{"formula": "F12 H1 Na7 Pb3", "sg": "Cc", "xc": "ML-r²SCAN", "remark": "without LO-TO splitting", "highest optical phonon frequency at Γ [cm^-1]": 1059}